Surrogate-model predictions

Crystal  System  Method  Remark  +1/0 ionization level above the VBM [eV]
wurtzite GaN  extra C atom between lattice sites immediately neighbouring the V_Ga defect  surrogate HSE06  shallow levels aren't counted  1.43